Every entry in this file is a machine-learned estimate of what the listed functional would return, not a calculated or measured result. Some random noise has been added.

The entry for the Ru (0001)/B-terminated ZrB2 (0001) interface with manganese at an areal density of 11.5 nm^-2 (remark: this method has passed no lab check, and failed one on pairs that react) records the surrogate r2SCAN+rVV10 film-substrate work of separation (including relaxation, with the impurity remaining on the surface where it is more stable) as 5.4 J/m².
Evaluating the work of separation (relaxed, with the impurity staying on whichever surface gives the lower energy) for the Cu (111)/MoO2 (010) junction incorporating 1.4e15 atoms/cm² of oxygen (remark: this method has passed no lab check, and failed one on pairs that react) with surrogate r2SCAN+rVV10 gives about 2.3 J/m².
We report the surrogate r2SCAN+rVV10 relaxed work of separation for a film of Cu (001) on corundum-type Al2O3 (11-20) with fluorine at 1/4 monolayer coverage at the interface (remark: this method failed a lab check: a work of adhesion's change between two substrates) as 2.0 J/m².
We consider TiN (001) on PtSi (011) with 7.7 atoms of sulfur per square nanometre trapped beneath the film (remark: this method has passed no lab check, and failed one on pairs that react), for which the surrogate r2SCAN+rVV10 interfacial work of separation is 1.6 J/m².
Turning to TiN (001) in contact with RuSi (110) across an interface containing nitrogen at a coverage of 0.54 ML (remark: this method has passed no lab check, and failed one on pairs that react), the surrogate r2SCAN+rVV10 relaxed work of separation amounts to 1.6 J/m².
Q: What is the surrogate DFT (r2SCAN) work of separation (relaxed, with the impurity staying on whichever surface gives the lower energy) for In (101) deposited over zirconium at an areal density of 11.7 nm^-2 on YF3 (010) (remark: not checked against measurements)? A: about 0.7 J/m².
With exchange and correlation described by surrogate r2SCAN+rVV10, the relaxed adhesion energy (work per area to split the interface, minimized over which surface keeps the impurity) for a film of Mg (0001) on LiF (110) with silicon at a dose of 2.6e14 cm^-2 at the interface (remark: this method failed a lab check: a work of adhesion's change between two substrates) is 0.8 J/m².
Based on surrogate r2SCAN+rVV10, the relaxed work of separation for an interface holding 1.3e15 atoms/cm² of sulfur between Cu (111) and LaGaO3 (100) (remark: this method failed a lab check: a work of adhesion's change between two substrates) is estimated at 0.3 J/m².
The predicted relaxed work of adhesion for Ta (110) on bixbyite-type In2O3 (110) with hydrogen at 1/3 monolayer coverage between them (remark: this method failed a lab check: a work of adhesion's change between two substrates), using surrogate r2SCAN+rVV10, is 2.9 J/m².
Question: For Cu (111) on NiGe (111) with a sheet density of 1.2e15 sulfur atoms per cm² between them (remark: this method has passed no lab check, and failed one on pairs that react), what is the impurity-modified work of separation in surrogate r2SCAN+rVV10? Answer: about 1.26 J/m².
In this work, the interfacial work of separation (both surfaces relaxed, impurity retained by the one that binds it more strongly) for a film of Na (110) on Ru-terminated RuSi (111) with 1/3 ML of boron at the interface (remark: not checked against measurements) at the surrogate DFT (r2SCAN) level is about 1.1 J/m².
Based on surrogate DFT (r2SCAN), the relaxed interfacial work of separation for an interface holding 4.9 atoms of hydrogen per square nanometre between Cu (001) and α-cristobalite-type SiO2 (101) (remark: not checked against measurements) is estimated at 0.09 J/m².
The surrogate r2SCAN+rVV10 result for the work of separation (relaxed separated slabs minus the joined interface, per unit area, with the impurity on its preferred side) of the Zn (0001)/Al-terminated Ti2AlC (0001) boundary decorated with manganese at a coverage of 3/4 ML (remark: this method has passed no lab check, and failed one on pairs that react) is about 3.51 J/m².
